Estimates, from a fitted model

Each compound, then its ML-estimated band gap energy [eV]
Ba4ZnGeSb6O16 3.33
P1.03Se0.2Te0.8 1.09
Sr3Nb2CdO9 3.76
Ca2SmInS5 2.63
monoclinic Ba2Mo3O8 (space group No. 15) 0.78
SnB4Se7 2.30
ZnAgAsO4 3.03
Lu0.74Tb0.26VO4 3.61
SrI0.03Cl0.97F 7.70
triclinic Ag2PO2(AsO4) (space group No. 2) 3.12
SiBiBO5 4.20
Al8SbAs7 1.87
SrPrBi2S6 1.04
Al4Se3 1.59
Ge3Sb0.15Bi2.85O10.5 3.54
Ca0.01Sr0.99Au2O4 2.02
Na6Mn4Pb3Te16 (space group R3m) 0.41
Na3Sm(AsS4)2 2.24
Ge0.04Te0.95Pb0.96S0.05 0.33
In0.61Ga0.39P 1.82
Ti0.9Ge0.1O2 3.23
Sb5BrO7 2.87
Sr3AlZn6P7 1.54
KLaSiO4 6.84
KPrAl4S8 3.36
Ba2BiAlO5 3.42
K1.11CeSb0.3As1.7 0.72
NbTlWO6 3.16
Er2Ag4Mo2S2O9 2.26
SrBH5 5.65
SbSe0.75Te0.25Br 1.68
Bi2LiI7 1.66